Estimated by a model fitted to DFT

Formula  Symmetry  System  Theory  Remark  Result
β-gallium oxide  -  Ag_Ga-Sc_Ga complex  ML-predicted HSE06 hybrid DFT  -  complex binding energy (neutral pair from neutral constituents, isolated defects minus complex) 0.08 eV
GaAs (gallium(III) arsenide)  -  Br replacing As complexed with Mo replacing Ga  ML-HSE06 hybrid DFT  shallow levels aren't counted  (3+/2+) triple donor level above the valence band 0.08 eV
zinc-blende indium phosphide  -  I_P-Re_In complex  surrogate HSE06 hybrid DFT  -  complex binding energy (neutral pair from neutral constituents, isolated defects minus complex) 0.67 eV
zircon-type hafnium silicate  -  C_O-Ti_Si complex  ML-HSE06 hybrid DFT  shallow levels aren't counted  (6+/4+) transition level above the valence band 1.57 eV
tungstenite (tungsten disulfide)  P6₃/mmc  Mo_W-Si_W complex  surrogate HSE06 hybrid DFT  shallow levels aren't counted  (-/2-) double acceptor level above the valence band 0.79 eV
diamond (carbon)  -  P_C-Naᵢ complex  ML-predicted HSE06 hybrid DFT  shallow levels aren't counted  (2+/+) double donor level above the valence band 3.24 eV
bixbyite indium oxide  Ia3̄  Na_In-Y_In complex  estimated HSE06 hybrid DFT  -  complex binding energy (Na_In′′ + Y_In× ⇌ (Na_In-Y_In)′′, isolated defects minus complex) 0.04 eV
alpha-alumina  -  V_Al-Oᵢ complex  surrogate HSE06 hybrid DFT  -  complex binding energy (V_Al• + Oᵢ• ⇌ (V_Al-Oᵢ)••, isolated defects minus complex) 2.2 eV
MoS2  P63/mmc  Cl migration by the interstitial mechanism, bulk 2H, charge +1  ML-HSE06 hybrid DFT  -  migration barrier 0.8 eV
zinc-blende gallium phosphide  -  Al_Ga-Ba_Ga complex  ML-HSE06 hybrid DFT  -  complex binding energy (neutral pair from neutral constituents, isolated defects minus complex) 0.2 eV
3C-silicon carbide  F4̄3m  vacancy-mediated Au diffusion on the Si sublattice, singly positive  ML-estimated r2SCAN meta-GGA  -  migration barrier 4.38 eV
rutile germanium dioxide  P4₂/mnm  vacancy-mediated Fe diffusion on the Ge sublattice, net charge -4  ML-HSE06 hybrid DFT  -  migration barrier 2.65 eV
hexagonal boron nitride  P6₃/mmc  migration of the Ru interstitial, doubly positive  ML-predicted HSE06 hybrid DFT  -  migration barrier 0.82 eV
monoclinic hafnium oxide  -  P_O-Si_Hf complex  surrogate HSE06 hybrid DFT  -  complex binding energy (neutral pair from neutral constituents, isolated defects minus complex) 1.89 eV
ordered Hf₀.₅Zr₀.₅O₂  Pc  Ca_Hf-Mn_Zr complex, atomically ordered alloy  ML-predicted HSE06 hybrid DFT  shallow levels aren't counted  (3-/4-) transition level above the valence band 3.2 eV
monoclinic zirconia  P2₁/c  migration of the Hf interstitial, triply positive  estimated r2SCAN meta-GGA  -  migration barrier 2.37 eV
beta-silicon nitride  -  Ge_Si-In_Si complex  ML-predicted HSE06 hybrid DFT  shallow levels aren't counted  (-/3-) transition level above the valence band 5.06 eV
CaF2  Fm-3m  Mg on Ca's site next to Te on F's site  surrogate HSE06 hybrid DFT  shallow levels aren't counted  (3+/2+) triple donor level above the valence band 2.3 eV
alpha-quartz silica  P3₂21  Crᵢ-Fᵢ complex  estimated HSE06 hybrid DFT  -  complex binding energy (Crᵢ× + Fᵢ′ ⇌ (Crᵢ-Fᵢ)′, isolated defects minus complex) 0.49 eV
zinc-blende boron arsenide  F4̄3m  vacancy-mediated Cd diffusion on the B sublattice, net charge -4  ML-r2SCAN meta-GGA  -  migration barrier 3.86 eV
alpha-gallium nitride  -  Br_N-Si_Ga complex  surrogate HSE06 hybrid DFT  shallow levels aren't counted  (3+/+) transition level above the valence band 2.22 eV
diamond-cubic germanium  Fd3̄m  substitutional C adjacent to vanadium at an interstitial site  ML-predicted HSE06 hybrid DFT  -  complex binding energy (Fermi level at the conduction band minimum, isolated defects minus complex) 0.43 eV
rhombohedral lanthanum aluminate  R3̄c  migration of the S interstitial, doubly negative  ML-predicted r2SCAN meta-GGA  -  migration barrier 1.27 eV
anatase titanium dioxide  I4₁/amd  Clᵢ-Oᵢ complex  surrogate HSE06 hybrid DFT  -  complex binding energy (Fermi level at the conduction band minimum, isolated defects minus complex) 0.48 eV
wurtzite ZnO  P63mc  Hf on Zn's site next to interstitial Zn  ML-estimated HSE06 hybrid DFT  -  complex binding energy (Hf_Zn•• + Znᵢ•• + 2 e⁻ ⇌ (Hf_Zn-Znᵢ)••, isolated defects minus complex) -0.7 eV
wurtzite aluminum nitride  P6₃mc  B_Al-I_N complex  surrogate HSE06 hybrid DFT  -  complex binding energy (B_Al× + I_N× + e⁻ ⇌ (B_Al-I_N)′, isolated defects minus complex) 1.86 eV
zinc-blende ZnSe  F4̄3m  V_Se-Cᵢ complex  ML-HSE06 hybrid DFT  -  complex binding energy (V_Se•• + Cᵢ× ⇌ (V_Se-Cᵢ)••, isolated defects minus complex) 1.14 eV
rock-salt magnesium oxide  Fm3̄m  migration of the Cl interstitial, singly negative  ML-estimated HSE06 hybrid DFT  -  migration barrier 1.41 eV
ZrSiO4  I41/amd  C migration by the vacancy mechanism, zircon-type, on O's site, paired with a vacancy of O, charge -2  ML-estimated HSE06 hybrid DFT  -  migration barrier 3.97 eV
2H-tungsten diselenide  -  B_W-Mn_W complex  estimated HSE06 hybrid DFT  -  complex binding energy (B_W′ + Mn_W× ⇌ (B_W-Mn_W)′, isolated defects minus complex) 0.62 eV
diamond-cubic silicon  Fd3̄m  migration of the Ru interstitial, doubly positive  estimated r2SCAN meta-GGA  -  migration barrier 1.16 eV